ML estimates for possibly hypothetical materials (not simulated directly).

Calculations on KLi2CuO2 in P-4, No. 81 with ML-r2SCAN (remark: without LO-TO splitting) yield a highest-frequency Γ mode without LO–TO splitting of 677 cm⁻¹.
Calculations on K3Bi3HfS8 in R-3m, No. 166 with ML-HSE06 yield a predicted band-gap energy of 2.54 eV.